Formula	Space group	Theory	Optical birefringence
LiMnLaO3	P-6	ML-r2SCAN+U and HSE06	0.048
rhombohedral yttrium scandium tungsten selenide (Y₇ScW₁₂Se₄₈)	R3, no. 146	ML-HSE06, of the electrons alone, at long wavelengths	0.037
CaHg8Zn7O16	C2/m	ML-r2SCAN	0.230
rhombohedral Ca₆BiFe(BO₃)₆	R3̄, no. 148	ML-HSE06	0.040
orthorhombic nickel gallium aluminum oxide (NiGaAlO₄)	Imma, no. 74	ML-HSE06	0.023
trigonal strontium platinum iridium oxide (SrPtIrO₆)	P312, no. 149	ML-HSE06	1.077
monoclinic yttrium molybdenum tungsten oxide (Y₂Mo₂WO₁₂)	P2₁/m, no. 11	ML-r2SCAN	0.041
triclinic Cd₂Cu(OH)₆	P1, no. 1	ML-HSE06	0.057